Values estimated by a neural network (not calculations):

| compound | space group | system | theory | remark | result |
|---|---|---|---|---|---|
| NiSc₂TiO₆ | #146 | - | ML-r2SCAN+U | - | electron effective mass m* 10 mₑ |
| β-Ga₂O₃(100)/TaN interface | - | - | ML-r2SCAN | - | specific interface energy γi -2.5 J/m^2 |
| amorphous Sb50Ti3Se47 | - | - | ML-r2SCAN+rVV10 | a learned potential made the glass | Young's modulus of elasticity 23 GPa |
| a-SiO₂/a-HfO₂ interface with Mo–Tc oxide interlayer (cation ratio 50:50) | - | - | ML-r2SCAN | a learned potential made the glass; this method failed a lab check; the HfO2 is largely crystalline | ΔVt -0.23 V |
| S in the W matrix (T = 650 K) | - | - | ML-r2SCAN | - | intergranular segregation free energy -2.9 eV |
| TbCuS₂ | #14 | Siᵢ defect | an ML model of the study of a defect (r2SCAN+rVV10, against HSE06's band edges) | further charges may be stable | E_form (mid-gap Fermi level, growth conditions favoring the defect) 3.9 eV |
| KRbSr2Br6 | R-3 | - | ML-HSE06 | - | predicted band gap 5.7 eV |
| Ni(111)/BaWO₄(101) | - | - | ML-r2SCAN+rVV10 | this method failed a lab check | work of interfacial separation per unit area 0.6 J/m^2 |
| TaVGe₄ | #12 | - | ML-r2SCAN | - | E_f -0.1 eV atom⁻¹ |
| K₃Sc₄Sb₃S₁₂ | #15 | - | ML-r2SCAN | - | optical dielectric constant calculated with r2SCAN 6.4 |
| FeGaIrO6 | P-31c | - | ML-HSE06 | - | electronic dielectric constant 10 |
| ZrCoNiPb | #216 | - | ML-r2SCAN | - | plasma frequency 2.8 eV |
| crystalline Nb3Mo on amorphous HfSiO4 with 2 O/nm² between them | - | - | ML-r2SCAN | a learned potential made the glass; this method failed a lab check | EWF 4.2 eV |
| YIrGaSn | #160 | - | ML-HSE06 | - | predicted band gap 0.0 eV |
| MgIr4Ga3 | R-3m | - | ML-r2SCAN | - | E_f -0.5 eV atom⁻¹ |
| Pd2Ga on ZnS(001) | - | - | ML-r2SCAN | - | specific interface energy γi 1.2 J/m^2 |
| Ni(111)/B₂O₃(011̄1) | - | - | ML-r2SCAN+rVV10 with HSE06 band edges | - | Ec − EF at the interface 3.4 eV |
| Cd2BrI3 | Pm | - | ML-HSE06 | - | predicted band gap 3.2 eV |
| Sr₃AsP | #14 | Srᵢ diffusion, ion charge: 3, path: the easiest | ML-r2SCAN on a learned potential's paths | - | activation barrier for hopping 0.5 eV |
| Pd₂Sb | #62 | neutral V_Sb defect, Sb-rich | ML-r2SCAN | - | ΔEf 1.4 eV |
| non-crystalline (Ga₂O₃)₀.₉₁(P₂O₅)₀.₀₉ | - | - | ML-r2SCAN+rVV10 | a learned potential made the glass | density ρ 4.9 g cm⁻³ |
| (103)-oriented SrMgSe₂ surface | #62 | - | ML-r2SCAN | - | VBM depth below vacuum 5.0 eV |
| hexagonal LiO(101̄2) deposited on hexagonal HfB₂(101̄1), coincidence cell 2 | - | - | ML-r2SCAN+rVV10 | this method failed a lab check | interface separation energy 5.3 J/m^2 |
| CaYNi₄Pt₄Au₆ | #51 | - | ML-r2SCAN | - | plasma frequency 3.5 eV |